Estimates, from a fitted model

# ML-estimated lattice constant c [angstroms]; ML-estimated melting temperature T_m [K]; ML-estimated volume per atom [Å³]
Eu2 I6 S11 (R-3c): 12.4 654 30.7
Al1 Eu3 Mo1 O9 (P3): 7.4 1853 12.36
Rb1 Se1 (P63/mmc): 8.0 875 39.6
BaNi1.84Co0.16As2 (I4/mmm): 13.2 1403 19.93
Pr3 S14 Sb3 Sr2 (R-3m): 15.3 1259 24.0
SrAl2P2O7 (R32): 14.3 1586 14.82
Cs1 Pb1 (I41/acd): 17.9 774 47.0
Na2 O4 Pb1 Zr1 (R3c): 11.3 1433 14.47
Al2SeO2 (P-3m1): 7.5 1803 12.94
Mo1 O1 Pr2 (P4/nmm): 9.1 1560 21.0
Ce3Al4Cl (I4/mcm): 8.3 1587 23.8
F4 Na2 Sr1 (I4/mmm): 9.7 1226 14.52
K1 O12 Te2 V3 (P63): 10.3 984 14.14
Zn0.945Fe0.945Ni0.9PPd0.21 (I-4): 5.5 1239 12.50
Sb2Te2.9Se0.1 (R-3m): 37.2 849 31.8
Al3 O1 Ti5 (P63/mcm): 5.5 1909 14.77